ML-r2SCAN meta-GGA gives La₂NiCu₆Ge₄ [R3̄m] a bulk modulus of 109 GPa.
ML-r2SCAN meta-GGA gives the CdZnTe₂ (110) surface [I4̄2d] a surface energy of 0.3 J/m².
ML-r2SCAN meta-GGA gives Hg₂TiO₄ [Fddd] a predicted band gap of 2.0 eV.
an ML model of a dielectric-dependent hybrid + spin-orbit coupling predicts that the β-Al₀.₇₅Ga₁.₂₅O₃/β-Al₁.₅Ga₀.₅O₃ interface, (2̄01) orientation, at the in-plane lattice constant of β-Al₁.₂₅Ga₀.₇₅O₃ (remark: this method failed a lab check) has a hole barrier from the first layer into the second of 0.3 eV.
ML-HSE06 hybrid DFT gives Cd₂Ta₆O₁₅(SeO₃)₂ [R3̄m] an electronic permittivity of 4.4.
ML-HSE06 hybrid DFT predicts that U₃Tl₉Te₄S₈ [P1̄] has an electronic permittivity of 9.
ML-r²SCAN+U gives CdZn₇Co₁₆O₃₂ [P4̄3m] a shear modulus of 84 GPa.
ML-r2SCAN meta-GGA predicts that Au2In3Sb [Fmm2] has a bulk modulus of 71 GPa.